These notes report only estimates from a machine-learned model of what the named methods would give, not calculations or measurements. Some random noise has been added.

The surrogate HSE prediction for the binding energy E<sub>b</sub> (neutral defects, positive if bound) of F on a lattice site neighboring Sr on a lattice site in diamond-cubic germanium is about 3.4 eV.
What does surrogate r²SCAN give for the segregation energy (final minus initial energy as the dopant leaves the semiconductor interior for the best interface site) of substitutional indium on the Ge site where Nb meets Ge (001) (remark: an idealized interface)? -1.2 eV.
Estimated complex binding energy for neutral defects (> 0 is attractive) for a substitutional Al impurity next to a substitutional Bi impurity in diamond-cubic germanium (surrogate HSE): 1.36 eV.
Within the surrogate r²SCAN approximation, the best-site segregation energy for a single gold interstitial at the boundary between Si (001) and a film of CuSe₂ (remark: an idealized interface) takes the value -2.2 eV.
The short answer is that the surrogate HSE binding energy (positive if they attract) (between neutral defects) for Hf at the Cd position next to O at the Te position in CdTe is 1.9 eV.
Going by surrogate r²SCAN, the relaxed adhesion energy (work per area to split the interface, minimized over which surface keeps the impurity) for the TiN (001)/TiSi-terminated Ti₅Si₃ (0001) (Mn5Si3 type) boundary decorated with fluorine at a coverage of 1/3 ML (remark: not checked against measurements) should be 0.8 J/m².
Based on surrogate HSE, the binding energy (positive if they attract) (between neutral defects) for interstitial Ti next to interstitial Cu (Ti_{i}–Cu_{i}) in GaN is estimated at 1.2 eV.
We report the surrogate r²SCAN+rVV10 work of separation after relaxation for the Sn (100)/VC (001) (rock salt type) stack with 10.4 atoms of phosphorus per square nanometre between the layers (remark: this method has passed no lab check, and failed one on pairs that react) as about 0.42 J/m².
Next is a vacancy with three Se on neighbouring lattice sites in diamond-cubic Ge (Fd-3m), where surrogate HSE puts the full dissociation energy (cost of separating the cluster into a vacancy and individual dopants, all neutral) at 6.26 eV.
If you need the interfacial segregation energy for an interface between ScGe (CrB type) and SiGe (110) containing the palladium interstitial (remark: an idealized interface), surrogate r²SCAN gives about -1.1 eV.
The table lists the surrogate HSE Eb (energy released on pairing) for neutral defects for the Mn_i-Li_i associate in silicon-I as 0.5 eV.
In this work, the relaxed interfacial work of separation for Mo (110)/SrO-terminated SrTiO₃ (001) (cubic perovskite type) with 8.2e14 sulfur atoms per square centimetre between film and substrate (remark: this method failed a lab check: a work of adhesion's change between two substrates) at the surrogate r²SCAN+rVV10 level is 0.95 J/m².
